compound; space group; case; method; remark; defect formation energy at the valence band maximum (q = 0) [eV]
rhombohedral Ag3K3Sb2; R-3m; K vacancy, in the growth environment that most promotes this defect; ML-r2SCAN+rVV10 with HSE06 band edges; further charges may be stable; 1.30